Within ML-r²SCAN+rVV10 with HSE06 band edges, Er on Sr's site in BaSr2As2 in P-3m1 (remark: further charges may be stable; 4f levels left out) is found to have a charge-state transition level (0/+1) referenced to the VBM of 1.99 eV.
Within ML-r2SCAN meta-GGA, a NbPtSi/ZnTe(001) Schottky contact is found to have an interfacial energy γ of 1.38 J/m².
Within ML-r2SCAN meta-GGA, orthorhombic BiPS in Pca2$_1$ (remark: without LO-TO splitting) is found to have a highest phonon wavenumber at q = 0 (without LO–TO splitting) of 446 cm^-1.
Within ML-r²SCAN+rVV10, cubic TiRe(100) on top of orthorhombic SnS(100) (remark: this method failed a lab check) is found to have a work of interfacial separation of 3.13 J/m².
Within ML-r2SCAN meta-GGA, hexagonal AlPtGa in P6$_3$/mmc is found to have a predicted E$_{gap}$ of 0.00 eV.
Within ML-r²SCAN+U, triclinic Y$_2$Co(SO$_4$)$_2$(IrO$_3$)$_2$ in P-1 (remark: without LO-TO splitting) is found to have a highest phonon wavenumber at q = 0 (without LO–TO splitting) of 1129 cm^-1.
melt-quenched amorphous Si$_{0.63}$Ge$_{0.29}$B$_{0.08}$O$_x$ was studied in ML-r²SCAN+rVV10 (remark: a learned potential made the glass), where its elastic modulus (E) equals 56 GPa.
Within ML-HSE06 hybrid DFT, the (01-11) surface plane of trigonal Mg$_8$ZnSe$_9$ in P3m1 (from the bulk band edges) is found to have an ionisation energy of 6.56 eV.
The (110) surface plane of cubic Ba$_2$ThGeO$_6$ in Fm-3m was studied in ML-r2SCAN meta-GGA, where its specific surface energy equals 1.07 J/m².
Pt$_3$Sn(111) on Al-terminated LiAlO$_2$(101) (γ-LiAlO2 type) was studied in ML-r²SCAN+rVV10 with HSE06 band edges, where its n-SBH equals 3.66 eV.
Within ML-HSE06 + SOC, GaAs$_{1-x}$P$_x$ (x = 0.3125)/GaAs, strained to In$_{0.875}$Al$_{0.125}$P (001) (remark: this method failed a lab check) is found to have a CBO (GaAs relative to GaAs$_{0.6875}$P$_{0.3125}$) of -0.16 eV.
Within ML-r2SCAN meta-GGA, rhombohedral Sr$_6$In$_4$SnO$_{14}$ in R-3c is found to have a shear modulus of 54 GPa.
Within ML-r2SCAN meta-GGA, HfPd6Si4 in R-3m is found to have a predicted E$_{gap}$ of 0.00 eV.
Within ML-r²SCAN+rVV10 with HSE06 band edges, cubic KMgH$_3$(110) grown on tetragonal BaTiO$_3$(210) is found to have a VBO (KMgH$_3$ relative to BaTiO$_3$) of 0.76 eV.
The S–Pb antisite pair in tetragonal lead sulfide in P4/nnc (charge: 0) was studied in ML-r²SCAN+rVV10, where its energy required to interchange two atoms on nearby lattice sites equals 4.02 eV.
a Ta$_2$B/6H-SiC(0001) Schottky contact was studied in ML-r2SCAN meta-GGA, where its interfacial energy γ equals 2.51 J/m².